| Formula | Symmetry | System | Method | Result |
|---|---|---|---|---|
| BaSnAu2In4 | R-3m | - | ML-r2SCAN meta-GGA | Im ε_inter at ħω = 3 eV 12.1 |
| Cs2Te3Pd2Pt2 | P-3 | - | ML-r²SCAN+rVV10 | energy of cohesion 3.91 eV per atom |
| Ga4Na3KTe8 | P422 | at a temperature of 300 K | ML-r²SCAN+rVV10 | thermal-conductivity-weighted median phonon lifetime 6.1 ps |
| Ru12Hf2P7 | P-6 | - | ML-r2SCAN meta-GGA | intensity reflection coefficient at 650 nm 54.7 % |